ML-DFT-r2SCAN predicts that AlNbO4 (space group P2/c) (at 300 K) has an isochoric heat capacity of 2.89 MJ/(m³ K). ML-r2SCAN+rVV10 predicts that orthorhombic Rb₂MoS₄ (space group Pnma, no. 62) (300 K) has an isochoric heat capacity of 1.31 MJ/(m³ K).